Properties predicted by machine learning for materials that may not exist (not calculations):

formula, theory, remark, mass per unit volume [g/cc]
amorphous Ga62Ge30Sn8 oxide, ML-r2SCAN+rVV10, a learned potential made the glass, 5.07
amorphous W91Zr9, ML-r2SCAN, a learned potential made the glass, 16.55